{"compound": "amorphous platinum-tungsten-silicon alloy (79 at.% Pt, 3 at.% W and 18 at.% Si)", "method": "ML-r2SCAN meta-GGA", "remark": "a learned potential made the glass; the modulus is about 15% above a fully relaxed glass's", "Young's modulus [GPa]": 111}
{"compound": "AlFSe", "space_group": "P63mc, No. 186", "method": "ML-r2SCAN meta-GGA", "bulk modulus B [GPa]": 33.0}
{"compound": "cubic InTe(110)/cubic Si(111) contact", "method": "ML-r2SCAN+rVV10 with HSE06 band edges", "remark": "this method failed a lab check", "electron Schottky barrier [eV]": 0.60}
{"compound": "Mg2O7Y2", "space_group": "Cmcm, No. 63", "method": "ML-r2SCAN meta-GGA", "E_form [eV/atom]": -2.69}
{"compound": "GdO24Pr15", "space_group": "C2, No. 5", "method": "ML-HSE06 hybrid DFT", "remark": "4f levels left out", "estimated band gap [eV]": 5.09}
{"compound": "perovskite HoO3V", "method": "ML-r2SCAN+U", "conduction-band effective mass [m₀]": 3.8}
{"compound": "AlAs4LiSi2", "space_group": "Pmn21, No. 31", "method": "ML-HSE06+D3", "E_form [eV/atom]": -0.30}
{"compound": "AgInZr", "space_group": "Pnma, No. 62", "method": "ML-r2SCAN meta-GGA", "E_form [eV/atom]": -0.18}